Approximate values: calculated results with some random noise added.

Within the approximate PBE0 approximation, the E(5+/7+) - E_VBM for C at the O position next to H in an interstitial position in ferroelectric orthorhombic HfO2 (remark: the host may rearrange around C_O–H_i(+7); C_O–H_i(+7) may not be converged; C_O–H_i(+5) may not be converged) takes the value 2.1 eV.
For the max. ETS over solute jumps for Mo migration by the vacancy mechanism in Nb (Im-3m, bcc, on Nb's site, paired with a vacancy of Nb), the approximate DFT (r2SCAN) value is about 1.0 eV.
Our approximate DFT (r2SCAN) estimate of the E(2−/−) - E_VBM for C at the S position next to Ti at the Mo position in molybdenite (MoS2) (P63/mmc) is 0.9 eV.
The table lists the approximate hybrid DFT (HSE06) energy barrier for three-dimensional migration for vacancy-mediated Fe diffusion on the Y sublattice in bixbyite O3Y2 (triply negative, unpaired electrons: 5) as 2.27 eV.
Based on approximate hybrid DFT (HSE06), the binding energy Eb (EF at the VBM, energy released on pairing) for O at the As position next to H in an interstitial position in zincblende AsGa is estimated at about 0.8 eV.
In this work, the ΔE_seg (In0.5Ga0.5As bulk → interface) for Te in place of As or P at the interface of In0.5Ga0.5As on InP(001) (1.43×10¹⁴ per cm²) at the approximate hybrid DFT (HSE06) level is 0.04 eV.
Our approximate r²SCAN (VASP, relaxed) estimate of the segregation energy relative to the bulk for As in a void of the film (site 2, with 3 Ti and 7 Si as neighbours) at a contact of amorphous Ti0.50Si0.50 on Si, wide sample 2 is about -0.92 eV.
Here the valence band lineup (In2Se3-tet measured from HfNCl) for a vertical HfNCl/In2Se3-tet heterostructure of monolayers (remark: this method failed a lab check: barrier for holes) is given by approximate r²SCAN+rVV10 with HSE06 band edges as about 2.04 eV.
The short answer is that the approximate r²SCAN (VASP, relaxed) segregation energy relative to the bulk for S for Si in plane 1 (site 1, with 4 Si as neighbours) at a contact of amorphous Ti0.33Si0.67 on Si, sample 3 is -1.25 eV.
For Cl on O's site next to interstitial H in β-Ga2O3 (C2/m), the approximate DFT (r2SCAN) E(0/2+) - E_VBM is about 3.64 eV.
The approximate DFT (r2SCAN) prediction for the lowest obtained energy ΔE_min at 3.75 Å defect spacing and charge 0, measured from the closest-pair configuration of Ca on Zr's site next to a vacancy of O in monoclinic ZrO2 (P21/c) is about 0.90 eV.
Checked the approximate DFT (r2SCAN) lowest obtained energy ΔE_min at 4.7 Å defect spacing and charge -2, measured from the closest-pair configuration for Mg on Ga's site next to Si on As's site in zinc-blende GaAs (F-43m) and got about -0.7 eV.
The approximate LDA (VASP, on a learned potential's structure, mesh ang: 40) functional places the segregation energy per point defect for a Σ11(113) grain boundary in Cu with C in hole 1, in a 2-fold cell at about -0.83 eV.
For reference, the approximate r²SCAN+rVV10 with HSE06 band edges p-type Schottky barrier for GeSe monolayer contacted by IrTe2 (remark: this method failed a lab check: a barrier's change between two contacts, against spectra) is about 0.38 eV.
The conduction band lineup (MoO3 measured from WSi2N4) for a vertical MoO3/WSi2N4 heterostructure of monolayers (remark: unreliable, as it has next to no gap), according to approximate r²SCAN+rVV10 with HSE06 band edges, is about -1.21 eV.
Approximate r²SCAN+rVV10 with HSE06 band edges valence band lineup (Cu2CdSnTe4 measured from RbBr) for the Cu2CdSnTe4(101)/RbBr(110) interface: 3.09 eV.
For Fe in place of Ga or In at the interface of In0.25Ga0.75As on GaAs(001) (1.56×10¹⁴ per cm²), the band offset shift (In0.25Ga0.75As − GaAs) at the approximate DFT (r2SCAN) level of theory is about 0.0 eV.
System: crystalline Pt3Nb in contact with amorphous ZrO2, interfacial oxygen 7 nm⁻² (remark: a learned potential made the glass); functional: approximate DFT (r2SCAN); work of separation W_sep without relaxation: about 3.98 J m⁻².
